These calculated values have been blurred a little, so none is exact

orthorhombic hafnium oxide (#29), Sc–Sr defect pair (Sc$_{\mathrm{Hf}}$–Sr$_{\mathrm{Hf}}$) | approximate DFT-HSE06 | association energy (positive if bound) for (Sc$_{\mathrm{Hf}}$–Sr$_{\mathrm{Hf}}$)$^{×}$ formed from Sc$_{\mathrm{Hf}}^{×}$ + Sr$_{\mathrm{Hf}}^{×}$: 0.74 eV
diamond cubic silicon (#227), C–Cl defect pair (C$_{\mathrm{Si}}$–Cl$_{\mathrm{i}}$) | approximate DFT-HSE06 | association energy (positive if bound) for (C$_{\mathrm{Si}}$–Cl$_{\mathrm{i}}$)$^{•}$ formed from C$_{\mathrm{Si}}^{×}$ + Cl$_{\mathrm{i}}^{•}$: 0.35 eV